Formula, Symmetry, System, Theory, Remark, (1+/0) thermodynamic transition level above the valence band edge [eV]
TlVO9S2, #19, substitutional silicon on the vanadium site (Si_{V}), ML-r2SCAN with HSE06 band edges, further charges may be stable, 0.94
Cu2InAlS4, I-42m, Co on In's site, ML-DD-RSH-CAM, further charges may be stable, 0.01
ZnIn2O4 (zinc indate), #227, substitutional hydrogen on the oxygen site (HO), ML-r2SCAN with HSE06 band edges, further charges may be stable, 2.85
AlGe4N5, #36, substitutional carbon on the nitrogen site (CN), ML-DFT-HSE06, further charges may be stable, 0.01